# Predictions of a model fitted to DFT

When Sr₆TiO₈ [Fm3̄m] is calculated with ML-r2SCAN, quasi-harmonic to first order, the direction-averaged linear expansion coefficient α_L(300 K) computed with the r2SCAN functional is 12.1 ×10⁻⁶ K⁻¹.

When Rh₃Bi [P6₃/mmc] is calculated with ML-r2SCAN meta-GGA, the average linear thermal expansion coefficient at room temperature is 11.8 ×10⁻⁶ K⁻¹.

When BaAl₂N₁₆ [Cmmm] is calculated with ML-r2SCAN, quasi-harmonic to first order, the direction-averaged linear expansion coefficient α_L(300 K) computed with the r2SCAN functional is 26.2 ×10⁻⁶ K⁻¹.

When LiUO3 [R3c] is calculated with ML-r2SCAN meta-GGA, the average linear thermal expansion coefficient at room temperature is 12.1 ×10⁻⁶ K⁻¹.